Machine-learning estimates, not calculations

Q: What does surrogate r2SCAN+rVV10 give for the Ti2O (10-10) (P-3m1)/SnO2 (101) (P42/mnm) interface (remark: this method failed a lab check: work of separation)?
A: The work of interfacial separation is 6.51 J m-2.

Task: estimate the surrogate r2SCAN+rVV10 result for the IrO2 (100) (P42/mnm)/TiRe (111) (Pm-3m) interface.
Answer: work of interfacial separation 5.06 J m-2

Q: What does surrogate r2SCAN+rVV10 give for the Nb3Al2C (110) (P4132)/YH2 (110) (Fm-3m) interface?
A: The work of interfacial separation is 2.43 J m-2.

Task: estimate the surrogate r2SCAN+rVV10 result for the YGe3 (010) (Cmcm)/NdTe (100) (Fm-3m) interface.
Answer: work of interfacial separation 1.57 J m-2

Task: estimate the surrogate r2SCAN+rVV10 result for the Ti2Se (010) (Pnnm)/TaAs (101) (I41md) interface.
Answer: work of interfacial separation 3.53 J m-2

Q: What does surrogate r2SCAN+rVV10 give for P4/nmm BiOBr(001) on Fd-3m MgAl2O4(100)?
A: The work of interfacial separation is 0.74 J m-2.

Task: estimate the surrogate r2SCAN+rVV10 result for the CuGaSe2 (110) (I-42d)/Ba2TiO4 (10-1) (P21/c) interface.
Answer: work of interfacial separation 1.11 J m-2

Task: estimate the surrogate r2SCAN+rVV10 result for the HfS2 (0001) (P-3m1)/LaSeF (0001) (P63/mmc) interface.
Answer: work of interfacial separation 0.25 J m-2

Task: estimate the surrogate r2SCAN+rVV10 result for the ZrO2 (100) (P42/nmc)/Sr2SnS4 (010) (Ama2) interface.
Answer: work of interfacial separation 0.93 J m-2

Task: estimate the surrogate r2SCAN+rVV10 result for the Be (10-10) (P63/mmc)/YZn (100) (Pm-3m) interface.
Answer: work of interfacial separation 3.18 J m-2

Task: estimate the surrogate r2SCAN+rVV10 result for the Cu6Sn5 (100) (C2/c)/AlInAs2 (100) (P-4m2) [zincblende (110)] interface (remark: this method failed a lab check: work of separation).
Answer: work of interfacial separation 1.24 J m-2

Task: estimate the surrogate r2SCAN+rVV10 result for the interface between Fe (110) and Al-terminated Ti2AlC (0001) (remark: this method has passed no lab check, and failed one on pairs that react).
Answer: work of separation (WoS) 3.87 J m-2

Task: estimate the surrogate r2SCAN+rVV10 result for the Cu3VS4 (110) (P-43m)/BeSe (110) (F-43m) interface.
Answer: work of interfacial separation 0.84 J m-2

Q: What does surrogate r2SCAN+rVV10 give for R-3m HgIn(01-12) on P4/nmm AcOCl(001) (remark: this method failed a lab check: work of separation)?
A: The work of interfacial separation is 0.32 J m-2.

Task: estimate the surrogate r2SCAN+rVV10 result for the TiRe (110) (Pm-3m)/CrO2 (110) (P42/mnm) interface.
Answer: work of interfacial separation 4.26 J m-2

Q: What does surrogate r2SCAN+rVV10 give for the Cu3Al (100) (Pmmn)/Cd (10-10) (P63/mmc) interface?
A: The work of interfacial separation is 1.87 J m-2.

Q: What does surrogate r2SCAN+rVV10 give for the Ba3In2O6 (001) (I4/mmm)/Pb2ZrTiO6 (110) (I4mm) [perovskite (100)] interface?
A: The work of interfacial separation is 2.69 J m-2.

Task: estimate the surrogate r2SCAN+rVV10 result for the Na (100) (Im-3m)/NbRh3 (100) (Pm-3m) interface.
Answer: work of interfacial separation 1.64 J m-2

Task: estimate the surrogate r2SCAN+rVV10 result for the interface between In (101) and CaCO3 (10−14) (remark: this method failed a lab check: a work of adhesion's change between two substrates).
Answer: work of separation (WoS) 0.4 J m-2

Q: What does surrogate r2SCAN+rVV10 give for the ZrNi3 (10-10) (P63/mmc)/TaP (001) (I41md) interface?
A: The work of interfacial separation is 5.09 J m-2.

Q: What does surrogate r2SCAN+rVV10 give for the CoSi (100) (P213)/MgAg (100) (Pm-3m) interface?
A: The work of interfacial separation is 2.29 J m-2.

Q: What does surrogate r2SCAN+rVV10 give for the Ge (111) (Fd-3m)/HoN (100) (Fm-3m) interface?
A: The work of interfacial separation is 1.28 J m-2.

Task: estimate the surrogate r2SCAN+rVV10 result for Fm-3m Ag(111) on P3121 GeO2(10-10) (remark: this method failed a lab check: work of separation).
Answer: work of interfacial separation 1.93 J m-2

Task: estimate the surrogate r2SCAN+rVV10 result for the CuAl2 (211) (I4/mcm)/MnGa (001) (P4/mmm) interface.
Answer: work of interfacial separation 3.43 J m-2